Values estimated by a neural network for possibly hypothetical materials.

Q: What does ML-HSE06 give for Sr2BiPdTe2 (space group P-6m2)?
A: The predicted energy gap is 0.00 eV.

Q: What does ML-r2SCAN+rVV10 give for a-LaAlZrHfOx (La:Al:Zr:Hf = 51:26:19:4) (remark: a learned potential made the glass)?
A: The modulus of elasticity is 99 GPa.

Task: estimate the ML-r2SCAN+rVV10 result for a-La-Si-O-N (cation ratio La:Si = 60:40, N/(N+O) = 0.33) (remark: a learned potential made the glass).
Answer: formation energy E_f -2.82 eV atom⁻¹

Task: estimate the ML-r2SCAN+rVV10 result for Y3RuSb6 (space group P2_1).
Answer: bulk modulus 74 GPa

Task: estimate the ML-r2SCAN+rVV10 with HSE06 band edges result for monolayer SnSe on NbS2 (remark: this method failed a lab check).
Answer: Schottky barrier height for electrons 1.55 eV

Task: estimate the ML-PBE0 result for Sr3Al2O6 (space group R-3).
Answer: high-frequency dielectric constant 2.86

Q: What does ML-HSE06+SOC give for the InxAl1−xN (x = 0.1875)/InxAl1−xN (x = 0.125) heterojunction, coherently strained to (0001)-oriented GaN (remark: this method failed a lab check)?
A: The band offset VBM(In0.1875Al0.8125N) − VBM(In0.125Al0.875N) is 0.11 eV.

Task: estimate the ML-r2SCAN with hybrid band edges result for the InP–Hf0.8Al0.2O1.38N0.35 interface (remark: a learned potential made the glass; this method failed a lab check).
Answer: band offset CBM(Hf0.8Al0.2O1.38N0.35) − CBM(InP) 2.28 eV

Task: estimate the ML-r2SCAN+rVV10 result for a dilute Se solute in C (space group P63/mmc).
Answer: enthalpy of dissolution of the solute from its elemental form 6.04 eV

Task: estimate the ML-r2SCAN result for In4Sb6Rh3 (space group P4).
Answer: elastic shear modulus 38.4 GPa

Q: What does ML-r2SCAN give for the (112) surface of Si2Zr3Cu3 (space group Pmmm)?
A: The F adsorption energy (r2SCAN) is -2.54 eV.

Task: estimate the ML-r2SCAN, quasi-harmonic to first order result for Zn3Ni3C2O10 (space group P63mc).
Answer: r²SCAN orientation-averaged coefficient of linear thermal expansion at room temperature 7.4 10⁻⁶/K